ML-HSE predicts that the (101) surface of K3Rb2SnAs2Au3S9 in P-4 (from the bulk band edges) has a valence band maximum below the vacuum level of 5.12 eV.
ML-HSE gives the (31-1) surface of Ca2Cu2HfS5 in C2/m (from the bulk band edges) a valence band maximum below the vacuum level of 4.90 eV.